Machine-learning estimates, not calculations

| Compound | Theory | Remark | Work of separation [J/m²] |
|---|---|---|---|
| Pm-3m NdCd (100) on top of Fm-3m Na2O (110) | ML-estimated r²SCAN+rVV10 | this method failed a lab check: work of separation | 1.62 |
| Pm-3m ScPt3 (100) on top of P4/mmm NbIr (101) | ML-estimated r²SCAN+rVV10 | - | 4.48 |
| R-3c LaCuO3 (11-20) on top of P6_3/mmc Nb2GaC (0001) | ML-estimated r²SCAN+rVV10 | - | 6.19 |
| P6_3/mmc Pm (0001) on top of Pnma LaGaO3 (001) | ML-estimated r²SCAN+rVV10 | this method failed a lab check: work of separation | 2.12 |
| Fm-3m Rh(110) on P-43m Cu3NbS4(110) | ML-estimated r²SCAN+rVV10 | this method failed a lab check: work of separation | 2.53 |
| I4_1md TaP (103) on top of F-43m InSb (110) | ML-estimated r²SCAN+rVV10 | this method failed a lab check: work of separation | 0.86 |
| P63/mmc Ta2AlC(0001) on P6/mmm YSi2(11-20) | ML-estimated r²SCAN+rVV10 | - | 3.49 |
| Fm-3m CoSi2 (110) on top of Pnnm FeAs2 (010) | ML-estimated r²SCAN+rVV10 | this method failed a lab check: work of separation | 2.38 |
| Fm-3m SrF2 (110) on top of Imma BaPbO3 (001) | ML-estimated r²SCAN+rVV10 | - | 0.82 |
| Fm-3m HgPo (100) on top of P6/mmm ThIr5 (0001) | ML-estimated r²SCAN+rVV10 | - | 2.66 |
| P6_3/mmc Os (0001) on top of C2/c Cu6Sn5 (100) | ML-estimated r²SCAN+rVV10 | - | 3.38 |
| P2_1/c MoO2 (100) on top of Pmc2_1 ScAlN2 (100) [wurtzite (11-20)] | ML-estimated r²SCAN+rVV10 | this method failed a lab check: work of separation | 2.89 |
| Im-3m Mo (111) on top of P6_3/mmc Zr2InN (0001) | ML-estimated r²SCAN+rVV10 | - | 3.86 |
| Pnma SrNbO3 (010) on top of I4/mcm Ir3Si (001) | ML-estimated r²SCAN+rVV10 | - | 2.94 |
| Cmcm TiSi2(010) on I-42m Cu2CdSiTe4(110) | ML-estimated r²SCAN+rVV10 | this method failed a lab check: work of separation | 1.52 |
| I4/mmm Sr3Ti2O7 (001) on top of Pm-3m CsPbBr3 (100) | ML-estimated r²SCAN+rVV10 | - | 0.67 |
| Pnma Cr3C2(101) on F-43m AlAs(110) | ML-estimated r²SCAN+rVV10 | this method failed a lab check: work of separation | 2.27 |
| P6_3/mmc Mo2GaC (0001) on top of Fd-3m MgIn2S4 (100) | ML-estimated r²SCAN+rVV10 | this method failed a lab check: work of separation | 2.61 |
| R-3m B13C2 (0001) on top of Pm-3m YB6 (111) | ML-estimated r²SCAN+rVV10 | - | 3.37 |
| I-42m Cu2ZnGeSe4 (101) on top of I-42d CuAlSe2 (101) | ML-estimated r²SCAN+rVV10 | - | 1.2 |
| C2/c Pd5B2 (100) on top of P6_3/mmc Mg (10-10) | ML-estimated r²SCAN+rVV10 | - | 3.02 |
| NaTaO3 (120)/Sn (100) interface | ML-estimated r²SCAN+rVV10 | this method failed a lab check: a work of adhesion's change between two substrates | 0.45 |
| I4/mmm In (101) on top of Pm-3m YbPd (110) | ML-estimated r²SCAN+rVV10 | - | 1.86 |
| P2_1/c Ca3WO6 (10-1) on top of Pm-3m CsPbCl3 (110) | ML-estimated r²SCAN+rVV10 | - | 1.05 |